Estimated by a model fitted to DFT

monoclinic HfO2, In_Hf-N_i pair
functional: ML-predicted HSE06
energy released by the reaction In_Hf(-1) + N_i(+3) → In_Hf–N_i(+2): 1.35 eV

corundum (Al2O3), nearest-neighbor pair of an extra, interstitial K atom and Be replacing an Al atom
functional: ML-predicted HSE06
binding energy, neutral complex from neutral partners: 7.89 eV

quartz-type GeO2, nearest-neighbour pair of a vacancy on the Ge sublattice and one W atom in place of a host Ge atom
functional: estimated HSE06
remark: shallow levels aren't counted
transition level above valence band (+2/+1): 1.93 eV

diamond cubic Si (Fd-3m), Pd_Si substitutional defect and Co at an interstitial site on neighbouring sites
functional: ML-HSE06
remark: shallow levels aren't counted
position of the 0/-1 level above the VBM: 0.89 eV

rock-salt MgO, Co at an interstitial site and the B-on-Mg substitution side by side
functional: surrogate HSE06
binding energy (attraction positive) for B_Mg(+1) + Co_i(0) → B_Mg–Co_i(+1): 1.83 eV

diamond, first-neighbour pair formed by an interstitial Ni atom and B substituting for C
functional: ML-HSE06
remark: shallow levels aren't counted
energy of the 0/-1 transition above the valence band top: 3.59 eV

wurtzite AlN, iron on the aluminum site paired with a zirconium atom occupying an aluminum site
functional: ML-predicted HSE06
binding energy (positive if they attract) (Fe_Al(-1) + Zr_Al(+1) → Fe_Al–Zr_Al(0)): 0.89 eV

wurtzite ZnO, Cu on Zn's site next to interstitial N
functional: ML-predicted HSE06
binding energy (Fermi level at the conduction band's bottom): 0.52 eV

NiSi, vacancy-assisted Mn on Si sites (with V_Si), orthorhombic
functional: ML-r2SCAN
migration barrier: 1.75 eV

wurtzite GaN, nearest-neighbour configuration of As substituting for N and Y occupying one Ga site
functional: ML-estimated HSE06
remark: shallow levels aren't counted
E_C − ε(+2/+1): 3.08 eV

4H-SiC, nearest-neighbor pair of an extra, interstitial Be atom and a Mg atom occupying a C site
functional: ML-predicted HSE06
binding energy (Fermi level at the valence band's top): -0.02 eV

zinc-blende GaAs (F-43m), C substituting for As and a single Cr interstitial on neighbouring sites
functional: ML-predicted HSE06
binding energy (positive if they attract) (between neutral defects): 1.54 eV